Estimates for ideal, clean interfaces

According to ML-r2SCAN+rVV10, C2/c LaNbO4 (010) with a Pm-3n Nb3Pt (110) overlayer (remark: this method failed a lab check: work of separation) has a work of separation of 1.86 J/m2.

According to ML-r2SCAN+rVV10, R-3c IrF3 (10-14) with a F-43m InP (110) overlayer has a work of separation of 2.33 J/m2.